Cs₂Se (Fm3̄m)
functional: ML-r2SCAN+rVV10 shifted to the HSE06 gap
refractive index at 589 nm: 1.98

ScBi₂S₄Cl (C2/m)
functional: ML-r2SCAN+rVV10 shifted to the HSE06 gap
refractive index at 589 nm: 3.18

Zr₂BeSrN₄ (Cmcm)
functional: ML-r2SCAN shifted to the HSE06 gap
refractive index at 589 nm: 2.94

V₂Ba₂TeO₁₀ (Pbca)
functional: ML-r2SCAN shifted to the HSE06 gap
refractive index at 589 nm: 2.04

Al4Zn12Cd4Te16PN3 (Imm2)
functional: ML-r2SCAN+rVV10 shifted to the HSE06 gap
refractive index at 589 nm: 3.05

RbLiSrP2O7 (Pmc21)
functional: ML-r2SCAN shifted to the HSE06 gap
refractive index at 589 nm: 1.57

BeMgTe₂ (P4̄m2)
functional: an ML model of an independent-particle absorption spectrum (r2SCAN+rVV10, shifted to HSE06's gap)
refractive index at 589 nm: 2.60

Na2La2Ti3O10 (I4/mmm)
functional: ML-r2SCAN shifted to the HSE06 gap
refractive index at 589 nm: 2.14

P₁₂H₈Br₂CoN₄ (P1̄)
functional: ML-r2SCAN+rVV10 shifted to the HSE06 gap
refractive index at 589 nm: 2.23

C₂₀H₁₆ClSeO (P1̄)
functional: ML-r2SCAN+rVV10 shifted to the HSE06 gap
refractive index at 589 nm: 2.02

SnFeLaSrO₆ (Pc)
functional: ML-r2SCAN+U shifted to the HSE06 gap
refractive index at 589 nm: 2.12

C16H22SeIn (P-4n2)
functional: ML-r2SCAN+rVV10 shifted to the HSE06 gap
refractive index at 589 nm: 1.80

Co₄Cr₄Mn₃N₃O₁₂ (P1)
functional: ML-r2SCAN+U shifted to the HSE06 gap
refractive index at 589 nm: 2.80

Tc₂CaO₈ (C2/m)
functional: ML-r2SCAN shifted to the HSE06 gap
refractive index at 589 nm: 2.09

Mn₄Mg₃Ca₂₁O₃₂ (P2₁/c)
functional: ML-r2SCAN+U shifted to the HSE06 gap
refractive index at 589 nm: 2.00

In₃TlTe₅ (R32)
functional: ML-r2SCAN+rVV10 shifted to the HSE06 gap
refractive index at 589 nm: 3.76